1. GaAs0.5P0.5/GaP0.8125Sb0.1875 on GaAs(001): ML-HSE06 with spin–orbit coupling (remark: this method failed a lab check) conduction band offset (GaP0.8125Sb0.1875 relative to GaAs0.5P0.5) -0.1 eV
2. trigonal Cl8MnTi3 (P-3m1, No. 164): ML-r²SCAN+rVV10 hole eff. mass 13 m0